| Compound | Space group | Case | Method | Remark | Result |
|---|---|---|---|---|---|
| SnNiBaGe$_{2}$ | I4mm, No. 107 | - | ML-r²SCAN | - | intraband plasma frequency 4.50 eV |
| K$_{4}$RbI$_{4}$Br | I4/m, No. 87 | - | ML-r²SCAN+rVV10 | - | average electron effective mass 0.36 mₑ |
| amorphous SiO2/HfO2 with an oxide layer of 75% La and 25% Rb | - | - | ML-r²SCAN | a learned potential made the glass; this method failed a lab check; the HfO2 is largely crystalline | change in threshold voltage -1.021 V |
| tetragonal Nb$_{5}$Ge$_{3}$ | - | - | ML-r²SCAN | - | α$_{V}$/3 at 300 K 7.5 ppm/K |
| amorphous silicon hafnium aluminum oxynitride (Hf/(Si+Hf+Al) = 0.31, Al/(Si+Hf+Al) = 0.19, N/(N+O) = 0.06) | - | - | ML-r²SCAN | a learned potential made the glass | static k value 8.3 |
| BaMg$_{2}$Sb$_{2}$(0001) with an antimony(0001) overlayer | - | - | ML-r²SCAN+rVV10 | this method failed a lab check | ideal work of separation (W$_{sep}$) 0.48 J m⁻² |
| amorphous aluminum silicon oxynitride (Si/(Al+Si) = 0.4, N/(N+O) = 0.25) | - | - | ML-r²SCAN with HSE06's shift | a learned potential made the glass; this method failed a lab check | predicted E$_{g}$ (Tauc) 5.36 eV |
| InAlP$_{2}$(110) covered by scandium diboride | - | - | ML-r²SCAN with HSE06 band edges | this method failed a lab check | n-type barrier height 1.02 eV |
| Fe3Mo | R-3m | (13-41) surface | ML-PBEsol | - | work function 4.46 eV |
| SnZrCu$_{2}$ | P6$_{3}$/mmc, No. 194 | (11$\bar{2}$2) surface plane | ML-r²SCAN | - | work function 4.12 eV |
| Pt$_{2}$Ca$_{4}$Sr | P2$_{1}$/m, No. 11 | (10$\bar{3}$) surface plane | ML-r²SCAN | - | γ$_{surf}$ 0.55 J m⁻² |
| ScY$_{3}$P$_{4}$ | Pm$\bar{3}$m, No. 221 | - | ML-r²SCAN | - | formation energy -1.80 eV per atom |